About these data: all values are estimated by a machine-learned model of the named method and are neither calculated nor measured. Some random noise has been added.

The bulk-to-interface transfer energy (dopant energy at the best interface site minus that in the semiconductor) for a single Na interstitial placed at the RuZn3-on-Si(001) interface (remark: an idealized interface), according to ML-estimated r2SCAN, is -2.0 eV.
If you need the bulk-to-interface transfer energy (dopant energy at the best interface site minus that in the semiconductor) for the vanadium interstitial at the interface between LaSe (relaxed from COD 1539378) and SiGe(001) (remark: an idealized interface), ML-estimated r2SCAN gives about -1.6 eV.
The interfacial work of separation (both surfaces relaxed, impurity retained by the one that binds it more strongly) that ML-estimated r2SCAN assigns to Ca(001) bonded to B-ended aluminium diboride-type ZrB2(0001) with a sheet density of 1.2e15 Cl atoms per cm² in between (remark: not checked against measurements) is 1.86 J/m2.
This section concerns an interstitial Nb atom adjacent to an interstitial Ta atom in Si (Fd-3m), whose association energy (energy released on pairing, with all species neutral) in ML-estimated HSE06 is 0.7 eV.
Property: film-substrate work of separation (including relaxation, with the impurity remaining on the surface where it is more stable); system: Pb(111) on Ti-ended Ti2AlC(0001) (211 MAX structure) with 11.0 atoms/nm² of C between them (remark: not checked against measurements); ML-estimated r2SCAN value: about 0.48 J/m2.
Next is Sn(100) in contact with LiF(001) (rock salt structure) across an interface containing O impurities at 1.4e15 cm⁻² (remark: this method failed a lab check: a work of adhesion's change between two substrates), where ML-estimated r2SCAN+rVV10 puts the relaxed adhesion energy (work per area to split the interface, minimized over which surface keeps the impurity) at about 0.38 J/m².
The ML-estimated r2SCAN data give the work of separation (relaxed, with the impurity staying on whichever surface gives the lower energy) for a layer of W(110) on a substrate of delafossite-type PtCoO2(11-20) with 0.19 ML of B sandwiched between them (remark: not checked against measurements) as 3.62 J/m2.
For reference, the ML-estimated r2SCAN dopant segregation energy (positive if the dopant prefers the semiconductor interior to every interface site) for Nb at an interstitial site placed at the Lu5Si3-on-Ge(001) interface (remark: an idealized interface) is -2.53 eV.
Method: ML-estimated HSE06; property: interstitial-to-cluster binding energy; structure: one Ag atom in an interstitial position bound to the MgV complex in germanium (remark: all defects neutral); value: 2.60 eV.
[ML-estimated r2SCAN] The relaxed work of separation (impurity left on the energetically preferred surface) for the Co(0001)/TiO2(100) (rutile structure) boundary decorated with a sheet density of 8.6e14 N atoms per cm² (remark: not checked against measurements) is 0.34 J/m2.
Applied to the 1NN complex of the Hf_i defect with a single P atom replacing O in MgO, ML-estimated HSE06 gives the neutral-state binding energy as 6.21 eV.
With ML-estimated HSE06, the pair binding strength (energy by which the neutral pair lies below its separate neutral constituents) for Br occupying one C site as a nearest neighbour of interstitial Au in SiC (P63mc) is about 1.77 eV.
For the Ge-on-Si substitution at the interface between Y3Ge5 (AlB2 type with ordered vacancies) and Si(111) (remark: an idealized interface), the ML-estimated r2SCAN best-site segregation energy (interface minus semiconductor interior) is 0.0 eV.
Estimated relaxed film-substrate work of separation for an interface holding 1.33 ML of Zr between Ca(111) and B-ended W2B(001) (CuAl2 structure) (remark: not checked against measurements) (ML-estimated r2SCAN): 1.4 J/m².
The binding energy (cost of moving the two defects far apart, all species neutral) that ML-estimated HSE06 assigns to the first-neighbour pair formed by the B_Ga substitutional defect and a vacancy left by a missing O atom in crystalline InGaZnO4, with Ga and Zn ordered in rows is 0.76 eV.
Turning to the interface between Rh(111) and OsO2(101) (rutile structure) containing Cl at a dose of 8.2e14 cm^-2 (remark: not checked against measurements), the ML-estimated r2SCAN relaxed separation energy per unit area amounts to about 0.55 J/m².
